Q: What does ML-HSE06 give for Mn vacancy in MnFeHfN3 in P3m1 (remark: further charges may be stable)?
A: The E(+1/0) - E_VBM is 0.4 eV.

Q: What does ML-DD-RSH-CAM give for the point defect V_O in BaGeSO6 in P312 (remark: further charges may be stable)?
A: The E(+1/0) - E_VBM is 4.3 eV.

Q: What does ML-HSE06 give for the point defect Al_Zn in ordered Zn0.25Cd0.75S in R3m (remark: further charges may be stable)?
A: The E(+1/0) - E_VBM is 2.2 eV.

Task: estimate the ML-r²SCAN with HSE06 band edges result for Cd on As's site in Cd2Sn2As3P in C2 (remark: further charges may be stable).
Answer: E(+1/0) - E_VBM 0.5 eV

Q: What does ML-DD-RSH-CAM give for Sn vacancy in Ba3SnO in Pnma (remark: further charges may be stable)?
A: The E(+1/0) - E_VBM is 0.4 eV.

Task: estimate the ML-r²SCAN with HSE06 band edges result for the point defect V_O in scheelite-type strontium chromate (remark: further charges may be stable).
Answer: E(+1/0) - E_VBM 3.1 eV

Task: estimate the ML-HSE06 result for Sb on Te's site in Te in P3121 (remark: further charges may be stable).
Answer: E(+1/0) - E_VBM 0.0 eV

Q: What does ML-r²SCAN+rVV10 with HSE06 band edges give for interstitial Ca in SrCa2S3 in P-3m1 (remark: further charges may be stable)?
A: The E(+1/0) - E_VBM is 3.3 eV.

Task: estimate the ML-r²SCAN+rVV10 with HSE06 band edges result for the point defect V_S in CeLiKS3 in P21/m (remark: further charges may be stable).
Answer: E(+1/0) - E_VBM 2.1 eV

Q: What does ML-DD-RSH-CAM give for the point defect V_Sr in Sr3BaSi2O8 in P-1 (remark: further charges may be stable)?
A: The E(+1/0) - E_VBM is 1.5 eV.

Q: What does ML-r²SCAN with HSE06 band edges give for the point defect V_Te in MgCu2SiTeSe3 in Cm (remark: further charges may be stable)?
A: The E(+1/0) - E_VBM is 0.4 eV.

Q: What does ML-r²SCAN with HSE06 band edges give for interstitial O in NaAlO2 in P63/mmc (remark: further charges may be stable)?
A: The E(+1/0) - E_VBM is 1.0 eV.